ML-DD-RSH-CAM gives Pd on Sn's site in Ta2FePtSn2 [I-42d] (remark: further charges may be stable) a transition level above valence band (0/-1) of 0.7 eV. ML-hybrid DFT (HSE06) predicts that As at the Se position (As_{Se}) in Ta2Pd3Se8 [Pbam, no. 55] (remark: further charges may be stable) has a transition level above valence band (0/-1) of 0.5 eV. ML-hybrid DFT (HSE06) gives Mn at the Sr position (Mn_{Sr}) in Sr3Al2P4 [C2/c, no. 15] (remark: further charges may be stable) a transition level above valence band (0/-1) of 1.6 eV. ML-hybrid DFT (HSE06) gives a Se monovacancy (V_{Se}) in Mo2SeO3 [P3m1, no. 156] (remark: further charges may be stable) a transition level above valence band (0/-1) of 1.2 eV. ML-hybrid DFT (HSE06) gives N on Al's site in Al2SiTe [I-42d] (remark: further charges may be stable) a transition level above valence band (0/-1) of 0.9 eV. ML-hybrid DFT (HSE06) predicts that an O monovacancy (V_{O}) in Y3ScO6 [Cmc21, no. 36] (remark: further charges may be stable) has a transition level above valence band (0/-1) of 5.0 eV. ML-r²SCAN with HSE06 band edges predicts that Mg on In's site in Y3InO6 [Cmc21] (remark: further charges may be stable) has a transition level above valence band (0/-1) of 1.0 eV. ML-r²SCAN+rVV10 with HSE06 band edges gives a Te monovacancy (V_{Te}) in CsRbDySiSbTe6 [Pm, no. 6] (remark: further charges may be stable; 4f levels left out) a transition level above valence band (0/-1) of 1.3 eV. ML-r²SCAN+rVV10 with HSE06 band edges gives Mg at the In position (Mg_{In}) in InSb2S4Cl [C2/m, no. 12] (remark: further charges may be stable) a transition level above valence band (0/-1) of 0.1 eV. ML-r²SCAN with HSE06 band edges gives Al at the Pb position (Al_{Pb}) in PbWO4 [P21/c, no. 14] (remark: further charges may be stable) a transition level above valence band (0/-1) of 3.7 eV. ML-hybrid DFT (HSE06) gives La at the S position (La_{S}) in NdPS [Pnma, no. 62] (remark: further charges may be stable; 4f levels left out) a transition level above valence band (0/-1) of 0.8 eV. ML-DFT (r2SCAN) predicts that Al at the Sc position (Al_{Sc}) in Sc2O3 [Ia-3, no. 206] (remark: further charges may be stable) has a transition level above valence band (0/-1) of 5.4 eV. ML-r²SCAN with HSE06 band edges gives a Se monovacancy (V_{Se}) in GeSiSe4 [I-4, no. 82] (remark: further charges may be stable) a transition level above valence band (0/-1) of 1.9 eV. ML-DD-RSH-CAM gives a Se monovacancy (V_{Se}) in WMoSe4 [P3, no. 143] (remark: further charges may be stable) a transition level above valence band (0/-1) of 0.9 eV. ML-r²SCAN with HSE06 band edges gives a native N interstitial (N_{i}) in BaSi7N10 [Pc, no. 7] (remark: further charges may be stable) a transition level above valence band (0/-1) of 2.7 eV. ML-hybrid DFT (HSE06) predicts that Mo on V's site in BiVO4 [I41/a] (remark: further charges may be stable) has a transition level above valence band (0/-1) of 3.3 eV. ML-r²SCAN with HSE06 band edges gives C at the P position (C_{P}) in LaGe2P6 [Cmc21, no. 36] (remark: further charges may be stable) a transition level above valence band (0/-1) of 0.3 eV. ML-r²SCAN+rVV10 with HSE06 band edges predicts that a native In interstitial (In_{i}) in K4InCl5 [C2/m, no. 12] (remark: further charges may be stable) has a transition level above valence band (0/-1) of 2.9 eV. ML-r²SCAN with HSE06 band edges predicts that Li at the Mg position (Li_{Mg}) in CuMg2AlSe4 [I-42m, no. 121] (remark: further charges may be stable) has a transition level above valence band (0/-1) of 0.7 eV. ML-hybrid DFT (HSE06) gives Sr on the Al site (Sr_{Al}) in SrAl2O4 [Fd-3m, no. 227] (remark: further charges may be stable) a transition level above valence band (0/-1) of 0.9 eV. ML-DD-RSH-CAM predicts that Cl on Se's site in Ba3P2Se8 [P21/c] (remark: further charges may be stable) has a transition level above valence band (0/-1) of 1.4 eV. ML-r²SCAN with HSE06 band edges predicts that a Zr monovacancy (V_{Zr}) in Hf7ZrO16 [P1, no. 1] (remark: further charges may be stable) has a transition level above valence band (0/-1) of 1.5 eV. ML-DD-RSH-CAM gives Zn on As's site in SrAs2 [P21/c] (remark: further charges may be stable) a transition level above valence band (0/-1) of 0.5 eV. ML-DD-RSH-CAM predicts that Mg on the Ba site (Mg_{Ba}) in Ba2MgWO6 [Fm-3m, no. 225] (remark: further charges may be stable) has a transition level above valence band (0/-1) of 5.1 eV. ML-hybrid DFT (HSE06) gives an O monovacancy (V_{O}) in BaAl2Sb2O7 [R32, no. 155] (remark: further charges may be stable) a transition level above valence band (0/-1) of 4.3 eV. ML-DFT (r2SCAN) gives Mg at the Ga position (Mg_{Ga}) in Ga2O3 [C2/m, no. 12] (remark: further charges may be stable) a transition level above valence band (0/-1) of 1.1 eV. ML-r²SCAN with HSE06 band edges gives C at the Si position (C_{Si}) in MgSiAsP [Cc, no. 9] (remark: further charges may be stable) a transition level above valence band (0/-1) of 1.7 eV. ML-r²SCAN with HSE06 band edges gives Rh on the Ca site (Rh_{Ca}) in CaCoRhO4 [Pnma, no. 62] (remark: further charges may be stable) a transition level above valence band (0/-1) of 2.1 eV. ML-DD-RSH-CAM predicts that a native O interstitial (O_{i}) in Na3Pr2YO6 [Fddd, no. 70] (remark: further charges may be stable; 4f levels left out) has a transition level above valence band (0/-1) of 3.9 eV. ML-DD-RSH-CAM gives O at the N position (O_{N}) in P3N5 [C2/c, no. 15] (remark: further charges may be stable) a transition level above valence band (0/-1) of 3.8 eV. ML-hybrid DFT (HSE06) gives Cr at the Sn position (Cr_{Sn}) in ZnSnO3 [R-3, no. 148] (remark: further charges may be stable) a transition level above valence band (0/-1) of 2.0 eV. ML-DD-RSH-CAM predicts that Ti on Nb's site in Ca3Al3NbSi2O14 [P321] (remark: further charges may be stable) has a transition level above valence band (0/-1) of 2.5 eV.